Surrogate-model predictions

With surrogate r²SCAN+rVV10, we obtain for Be(0001)/CoGe(001) an ideal work of separation of 3.18 J m-2.
Calculations on Y4C5(100)/GaS(0001) with surrogate r²SCAN+rVV10 (remark: this method failed a lab check: work of separation) yield an ideal work of separation of 0.86 J m-2.
Calculations on Be(10-10)/TiRe(111) with surrogate r²SCAN+rVV10 yield an ideal work of separation of 4.94 J m-2.
Calculations on Rh(001) on SrVO3(110) (cubic perovskite structure) with surrogate r²SCAN+rVV10 (remark: this method has passed no lab check, and failed one on pairs that react) yield an ideal work of separation of 1.76 J m-2.
Calculations on the Ir(001)/V2O5(001) (shcherbinaite structure) interface with surrogate r²SCAN+rVV10 (remark: this method failed a lab check: a work of adhesion's change between two substrates) yield an ideal work of separation of 1.16 J m-2.
With surrogate r²SCAN+rVV10, we obtain for Na(100)/hexagonal CdS(10-10) (remark: this method failed a lab check: work of separation) an ideal work of separation of 0.98 J m-2.
Calculations on Zr(0001)/Sn(101) with surrogate r²SCAN+rVV10 yield an ideal work of separation of 3.1 J m-2.
Calculations on WC(10-10)/Ba3TiS5(001) with surrogate r²SCAN+rVV10 (remark: this method failed a lab check: work of separation) yield an ideal work of separation of 1.35 J m-2.
With surrogate r²SCAN+rVV10, we obtain for Cu2GeTe3(121)/SrAg5(0001) an ideal work of separation of 1.41 J m-2.
Calculations on Zn(0001)/RbO(011) with surrogate r²SCAN+rVV10 (remark: this method failed a lab check: work of separation) yield an ideal work of separation of 0.38 J m-2.
With surrogate r²SCAN+rVV10, we obtain for Ag(100)/Pt2Si(100) an ideal work of separation of 2.48 J m-2.
With surrogate r²SCAN+rVV10, we obtain for PdHg(101)/ZnSiN2(100) (remark: this method failed a lab check: work of separation) an ideal work of separation of 1.76 J m-2.